Machine-learning estimates, not calculations

{"compound": "beta-silicon nitride", "space_group": "P63/m", "system": "Na dopant on a Si site next to a Mn dopant on a Si site", "method": "ML-DFT-HSE06", "remark": "shallow levels aren't counted", "trap level Et − Ev (0/−) [eV]": 1.49}